ML estimates for known or invented materials (not simulated directly):

Calculations on amorphous Si0.5Al0.5O1.27N0.32 on 4H-SiC with ML-r2SCAN with hybrid band edges (remark: a learned potential made the glass; this method failed a lab check) yield a conduction band discontinuity (insulator minus the semiconductor) of 1.67 eV.